# ML estimates

Calculations on the silver rhodium sulfide AgRh2S4 (Pm) with ML-r²SCAN yield a K0 of 98 GPa.

With ML-r2SCAN+rVV10, we obtain for Sr12Ag2As2Rh9 (C2/m) a K0 of 48.5 GPa.

With ML-r²SCAN, we obtain for TiZn4Al (P3m1) a K0 of 103 GPa.

Calculations on LiTl2MoF6 (Fm-3m) with ML-r2SCAN+U yield a K0 of 52 GPa.